Surrogate-model predictions

Task: estimate the ML-predicted r2SCAN+rVV10 result for the tetragonal Mo2N (001)/cubic Cu3TaTe4 (100) interface (remark: this method failed a lab check: work of separation).
Answer: work of interfacial separation 1.42 J/m^2